Properties predicted by machine learning for materials that may not exist:

[ML-r²SCAN+rVV10 with HSE06 band edges] Mo₅Si₃(110)/Ca₂SiO₄(100) Schottky contact, lattice match 2 (remark: this method failed a lab check): φ_Bn = 2.05 eV